Values estimated by a neural network for materials that may not exist (not first-principles results)

When Ca7Sn16WO32 in #1 (temperature: 300 K) is calculated with ML-r²SCAN, the phonon thermal conductivity for a grain size of 100 nm is 1.9 W/(m K).